Machine-learning estimates, not calculations

compound, method, remark, ideal work of separation [J m⁻²]
HfTe₃(001) on top of Pd₂₀Te₇(011̄2), ML-r2SCAN+rVV10, -, 0.99
Ta₃B₂(100) on top of FeSn(0001), ML-r2SCAN+rVV10, -, 4.47
Ta₄AlC₃(0001) on top of TiAl₃(112), ML-r2SCAN+rVV10, -, 4.12
CrSBr(001) on top of LaOS(111), ML-r2SCAN+rVV10, -, 0.34
cubic GaN(110) on top of zinc-blende BN(110), ML-r2SCAN+rVV10, -, 0.96
Pnma Ca3SiO(100) on P-3m1 CaO2H2(0001), ML-r2SCAN+rVV10, -, 0.82
TiTe₂(0001) on top of ZnCl₂(010), ML-r2SCAN+rVV10, this method failed a lab check: work of separation, 0.21
Ir₃Si(110) on top of ZrSe₃(101), ML-r2SCAN+rVV10, this method failed a lab check: work of separation, 2.26
YPd₃(100) on top of Ho₂O₂Se(011̄1), ML-r2SCAN+rVV10, this method failed a lab check: work of separation, 1.71
body-centered cubic W(110) on top of AgAuF₄(101), ML-r2SCAN+rVV10, this method failed a lab check: work of separation, 3
HfSi(001) on top of Zr₃AlN(010), ML-r2SCAN+rVV10, -, 2.99
Y₅Si₃(0001) on top of TlInTe₂(100), ML-r2SCAN+rVV10, this method failed a lab check: work of separation, 1.81
Ti₂GaC(0001) on top of MgB₄(001), ML-r2SCAN+rVV10, this method failed a lab check: work of separation, 4.81
P-3m1 Ta2C(0001) on R-3m RbSmS2(0001), ML-r2SCAN+rVV10, this method failed a lab check: work of separation, 0.4
R-3m Ca2PI(10-14) on Imma Zn2SnO4(001) [spinel (100)], ML-r2SCAN+rVV10, -, 1.49
ScPt(111) on top of Ag₂BaSnSe₄(010), ML-r2SCAN+rVV10, this method failed a lab check: work of separation, 1.89